- interface of Ge with Ge0.5Si0.5, strained to Si0.625Ge0.375 (110): ML-HSE06 + SOC (remark: this method failed a lab check) valence band offset (Ge relative to Si0.5Ge0.5) 0.55 eV